1. Ca3Zr10ScSn4Rh2 (Pmmn): ML-DFT (r2SCAN) plasma frequency 2.16 eV